Surrogate-model predictions

## cubic BAs [F$\bar{4}$3m, cubic], substitutional gallium impurity at the boron site paired with a substitutional beryllium impurity at the boron site
ML-HSE results
remark: shallow levels aren't counted
(0/1−) charge transition level above the VBM: 0.14 eV